Machine-learning estimates, not calculations

Crystal & Method & Remark & Work of separation [J/m²] \\
\hline
film of tetragonal Ta2Si (101) on hexagonal SrAs (10-10) & estimated r2SCAN+rVV10 & this method failed a lab check: work of separation & 2 \\
film of β-Co (111) on cubic Laves phase PrMg2 (111) & estimated r2SCAN+rVV10 & - & 3.1 \\
film of rutile-type RuO2 (100) on α-SrTa2O6 (100) & estimated r2SCAN+rVV10 & this method failed a lab check: work of separation & 1.5 \\
film of hexagonal WC (10-10) on half-Heusler HoNiSb (110) & estimated r2SCAN+rVV10 & this method failed a lab check: work of separation & 2.9 \\
film of cubic PdCu3 (111) on cubic LuMg (100) & estimated r2SCAN+rVV10 & - & 3.4 \\
Pm-3m NbIr3(100) on I-42m Cu2ZnGeSe4(101) & estimated r2SCAN+rVV10 & this method failed a lab check: work of separation & 3 \\
P4/mmm TaRu(111) on I4/mcm Ta2B(211) & estimated r2SCAN+rVV10 & - & 4.9 \\
film of rhombohedral Ni3S2 (10-11) on hexagonal Tc (0001) & estimated r2SCAN+rVV10 & - & 3 \\
film of 413 MAX phase AlTi4N3 (0001) on orthorhombic YCuS2 (100) & estimated r2SCAN+rVV10 & this method failed a lab check: work of separation & 2.1 \\
film of cubic YB6 (110) on cubic Rb2SnCl6 (110) & estimated r2SCAN+rVV10 & this method failed a lab check: work of separation & 1.3 \\
film of hexagonal ScAl3C3 (0001) on A-Nd2O3 (0001) & estimated r2SCAN+rVV10 & - & 1.7 \\
film of tetragonal V8N (110) on hexagonal TaS2 (0001) & estimated r2SCAN+rVV10 & - & 2.9 \\
film of orthorhombic HfSi (210) on trigonal HfTe2 (0001) & estimated r2SCAN+rVV10 & - & 0.6 \\
film of tetragonal Mo5Si3 (100) on tetragonal LuVO4 (110) & estimated r2SCAN+rVV10 & this method failed a lab check: work of separation & 1.1 \\
P63/mmc Zr(0001) on Pm-3n Mo3Ga(110) & estimated r2SCAN+rVV10 & - & 4.4 \\
film of orthorhombic SrHfO3 (010) on loellingite FeAs2 (101) & estimated r2SCAN+rVV10 & - & 1.3 \\